The numbers that follow are not calculations or measurements: all are machine-learned estimates of what the specified method would give. Some random noise has been added.

Going by ML-HSE06, the binding energy (positive if they attract) (between neutral defects) for an O-on-Si substitution complexed with a Co-on-Si substitution in zincblende Si0.5Ge0.5 (F-43m, #216, an ordered alloy) should be 1.5 eV.
The ML-r2SCAN+rVV10 value of the relaxed interfacial work of separation for the Sn (100)/NbC (001) interface with carbon at a coverage of 0.58 ML (remark: this method has passed no lab check, and failed one on pairs that react) is 1.59 J m-2.
In this work, the relaxed work of separation (impurity left on the energetically preferred surface) for Ta-terminated TaB2 (0001) covered first with 12.1 atoms of chlorine per square nanometre and then with Ag (111) (remark: this method has passed no lab check, and failed one on pairs that react) at the ML-r2SCAN+rVV10 level is about 0.4 J m-2.
The ML-HSE06 result for the neutral-state binding energy of the nearest-neighbour configuration of the V_S defect and selenium on the S sublattice in single-layer WS2 is 0.7 eV.
The value we adopt for the ML-r2SCAN relaxed film-substrate work of separation of the Cr (110)/baddeleyite-type HfO2 (-111) junction incorporating 5.7e14 fluorine atoms per square centimetre (remark: not checked against measurements) is 1.0 J m-2.
ML-r2SCAN puts the segregation energy per atom (most stable interface position minus a position inside the semiconductor) for ScCu2Ga (relaxed from COD 1524876) on Ge (100) with a substitutional gallium atom at the interface (remark: an idealized interface) at -0.6 eV.
According to ML-HSE06, the binding energy of the complex (> 0 is attractive) for neutral pair from neutral constituents for Sn on Ge's site next to interstitial Au in zinc-blende SiGe (F-43m, an ordered alloy) equals 0.4 eV.
Going by ML-HSE06, the binding energy (positive if they attract) (between neutral defects) for an arsenic–palladium defect pair (As_Si–Pdᵢ) in diamond cubic Si (No. 227) should be 0.23 eV.
[ML-HSE06] The interstitial binding energy (relative to the existing neutral cluster and a distant neutral interstitial, positive if bound) for the defect in α-Ge made by adding interstitial boron to a complex of one vacancy and one Ga on adjoining lattice sites is 5.2 eV.
Note that the ML-r2SCAN relaxed work of separation (cost per unit area of detaching the film, with the impurity on the more favourable face) for YF3 (010) covered first with 8.1 boron atoms per square nanometre and then with Y (0001) (remark: not checked against measurements) is 0.54 J m-2.
ML-r2SCAN relaxed adhesion energy (work per area to split the interface, minimized over which surface keeps the impurity) for Cu (001) deposited over phosphorus at 12.5 atoms per nm² on WC-terminated W2C (110) (remark: not checked against measurements): 1.5 J m-2.
Question: For a layer of In (101) on a substrate of NiSi2 (110) with 0.90 ML of oxygen sandwiched between them (remark: this method has passed no lab check, and failed one on pairs that react), what is the relaxed separation energy per unit area in ML-r2SCAN+rVV10? Answer: 0.7 J m-2.
For a Li–Mn defect pair (Li_i–Mn_i) in A-La2O3, the binding energy Eb for neutral pair from neutral constituents (energy cost of separating the pair) expected from ML-HSE06 is 0.68 eV.
With the ML-r2SCAN functional, the relaxed film-substrate work of separation for CuZn (110) on La2O3 (0001) with an amount of chromium equivalent to 0.19 ML where the two meet (remark: not checked against measurements) works out to about 1.1 J m-2.
The ML-r2SCAN+rVV10 result for the relaxed work of separation (cost per unit area of detaching the film, with the impurity on the more favourable face) of the Au (111)/Ta2Si (112) stack with sulfur at 0.75 monolayer coverage between the layers (remark: this method has passed no lab check, and failed one on pairs that react) is about 0.6 J m-2.
